In$_2$SiTe [I$\bar{4}$2d] / ML-r²SCAN+rVV10 / isotropic average of the lattice thermal conductivity tensor at 300 K without isotopic disorder (phonon Boltzmann equation, r2SCAN meta-GGA) 6.3 W m-1 K-1
HgCd2Sr2Se5 [I-4m2] / ML-r²SCAN / isotropic average of the lattice thermal conductivity tensor at 300 K without isotopic disorder (phonon Boltzmann equation, r2SCAN meta-GGA) 0.67 W m-1 K-1
Rb2TlCl3 [Immm], at 300 K / ML-r²SCAN+rVV10 / isotopically pure lattice thermal conductivity 0.87 W m-1 K-1
GeHf$_2$O$_{18}$Sn$_6$ [Pbcn], 300 K / ML-r²SCAN / isotopically pure lattice thermal conductivity 16.8 W m-1 K-1
AsCa$_3$P [Pnma], temperature: 300 / ML-r²SCAN / isotropic average of the lattice thermal conductivity tensor at 300 K without isotopic disorder (phonon Boltzmann equation, r2SCAN meta-GGA) 1.69 W m-1 K-1
Al$_4$O$_{12}$Si$_3$ [C2/c], temperature: 300 / ML-r²SCAN / isotropic average of the lattice thermal conductivity tensor at 300 K without isotopic disorder (phonon Boltzmann equation, r2SCAN meta-GGA) 22.4 W m-1 K-1
SrRhO4 [I41/a], at 300 K / ML-r²SCAN / isotopically pure lattice thermal conductivity 2.33 W m-1 K-1
F$_3$OTa [P$\bar{4}$2$_1$m], 300 K / ML-r²SCAN+rVV10 / isotopically pure lattice thermal conductivity 3.7 W m-1 K-1
CaTe [P6$_3$mc], temperature: 300 / ML-r²SCAN+rVV10 / isotropic average of the lattice thermal conductivity tensor at 300 K without isotopic disorder (phonon Boltzmann equation, r2SCAN meta-GGA) 3.10 W m-1 K-1
GeRb$_2$Se$_3$ [C2/m], 300 K / ML-r²SCAN / isotopically pure lattice thermal conductivity 0.45 W m-1 K-1
Cl$_2$CoO$_6$ [P2$_1$], 300 K / ML-r²SCAN / isotopically pure lattice thermal conductivity 1.33 W m-1 K-1
Al$_2$Ga$_4$O$_9$ [P$\bar{3}$c1] / ML-r²SCAN / isotropic average of the lattice thermal conductivity tensor at 300 K without isotopic disorder (phonon Boltzmann equation, r2SCAN meta-GGA) 12.3 W m-1 K-1
NpO$_5$V [Cm], 300 K / ML-r²SCAN+U / isotopically pure lattice thermal conductivity 3.3 W m-1 K-1
Rb$_2$S$_4$Se$_3$ [Fddd], 300 K / ML-r²SCAN / isotopically pure lattice thermal conductivity 0.47 W m-1 K-1
InLiS$_2$ [I4$_1$/amd] / ML-r²SCAN+rVV10 / isotropic average of the lattice thermal conductivity tensor at 300 K without isotopic disorder (phonon Boltzmann equation, r2SCAN meta-GGA) 2.34 W m-1 K-1
CCu$_4$K$_2$O$_{11}$W$_2$ [P$\bar{1}$], 300 K / ML-r²SCAN+U / isotopically pure lattice thermal conductivity 0.82 W m-1 K-1